Properties predicted by machine learning for known or invented materials (not simulated directly):

With ML-r²SCAN+rVV10, we obtain for KBaAs (010) (Pnma) an ionization energy of 2.67 eV.
With ML-r2SCAN, we obtain for the (001) surface of H32C20N6O11 (P4/nbm) an ionization energy of 5.30 eV.